# Predictions of a model fitted to DFT for possibly hypothetical materials (not simulated directly)

When a neutral rhodium monovacancy in Au5HfRh (P4/mmm) (Rh-rich limit) is calculated with ML-DFT (r2SCAN), the unrelaxed formation energy is 0.86 eV. When a neutral calcium monovacancy in Ca3NbO7 (Cmcm) (Ca-rich limit) is calculated with ML-DFT (r2SCAN), the unrelaxed formation energy is 10.6 eV.